Estimated by a model fitted to DFT

Ti6O(10-10)/ScAlCO(01-12) interface by ML-predicted r²SCAN+rVV10 (remark: this method failed a lab check: work of separation) → work of separation (WoS) 2.14 J/m^2
wurtzite-structured AlN(10−10) covered by Rh(111) by ML-predicted r²SCAN+rVV10 (remark: this method failed its lab check) → interfacial cleavage energy 2.85 J/m^2